These calculated values have been blurred a little, so none is exact

approximate DFT-r2SCAN run on MoS2 (space group P63/mmc), N migration by the vacancy mechanism, bulk 2H, on S's site, paired with a vacancy of S, charge +1 (remark: In r2SCAN, at the highest saddle, a mostly empty level lies below the host's valence edge, so the defect may not quite hold this charge there) finished: barrier to migration along the (0 0 1) plane = 3.86 eV
approximate DFT-r2SCAN run on rutile SnO2, vacancy-assisted diffusion of substitutional C on O sites, charge state 0, unpaired electrons: 2 (remark: At the lowest form or the saddle a carrier is only weakly bound, and spreads over much of the supercell) finished: migration barrier along [0 0 1] = 2.28 eV
approximate DFT-r2SCAN run on diamond-cubic Si, diffusion of interstitial H, charge state -1 finished: migration barrier for 3D percolation = 0.66 eV
approximate DFT-r2SCAN run on α-quartz SiO2, diffusion of interstitial As, charge state +1, unpaired electrons: 2 (remark: The lowest form's or the saddle's largest moves, in the smaller cell and then in HSE06, add up to over 0.8 Å, so HSE06's value is less sure) finished: migration barrier along [0 0 1] = 0.35 eV
approximate DFT-HSE06 run on garnet Y3Al5O12, diffusion of interstitial Ge, charge state +4 (remark: r2SCAN's barrier changed by -0.59 eV from the smaller supercell to the larger, so it may not be converged in the cell's size; In r2SCAN a form with the displaced host atom further from the guest, or the host further rearranged, lies up to 0.6 eV below the lowest compact form) finished: migration barrier for 3D percolation = 1.52 eV
approximate DFT-r2SCAN run on GaAs (space group F-43m), Cl migration by the interstitial mechanism, zinc-blende, charge -1 finished: migration barrier for 3D percolation = 0.73 eV
approximate DFT-r2SCAN run on polar orthorhombic HfO2, diffusion of interstitial Ta, charge state +2, unpaired electrons: 1 (remark: r2SCAN's barrier changed by +0.33 eV from the smaller supercell to the larger, so it may not be converged in the cell's size) finished: migration barrier along [0 0 1] = 2.4 eV
approximate DFT-r2SCAN run on fluorite-type CaF2, diffusion of interstitial Li, charge state +1 finished: migration barrier for 3D percolation = 1.08 eV
approximate DFT-r2SCAN run on 4H-SiC, diffusion of interstitial Al, charge state +3 finished: barrier to migration along the (0 0 1) plane = 2.23 eV
approximate DFT-r2SCAN run on ordered zinc blende InGaAs2, vacancy-assisted diffusion of substitutional P on As sites, charge state +1 finished: barrier to migration along the (0 0 1) plane = 1.9 eV
approximate DFT-HSE06 run on β-Si3N4, diffusion of interstitial Zr, charge state +2, unpaired electrons: 2 finished: migration barrier along [0 0 1] = 0.58 eV
approximate DFT-r2SCAN run on GeO2 (space group P42/mnm), K migration by the interstitial mechanism, rutile, charge +1 finished: migration barrier along [0 0 1] = 0.23 eV
approximate DFT-r2SCAN run on hcp Ru, vacancy-assisted diffusion of substitutional vanadium on Ru sites finished: migration barrier for 3D percolation = 1.37 eV
approximate DFT-r2SCAN run on rhombohedral LiTaO3, diffusion of interstitial Hf, charge state +4 finished: barrier to migration along the (0 0 1) plane = 4.73 eV
approximate DFT-r2SCAN run on zinc blende GaSb, vacancy-assisted diffusion of substitutional Fe on Ga sites, charge state -3, unpaired electrons: 5 finished: migration barrier for 3D percolation = 1.66 eV
approximate DFT-r2SCAN run on HfSiO4 (space group I41/amd), Ag migration by the interstitial mechanism, zircon-type, charge 0, unpaired electrons: 1 finished: migration barrier along [0 0 1] = 0.15 eV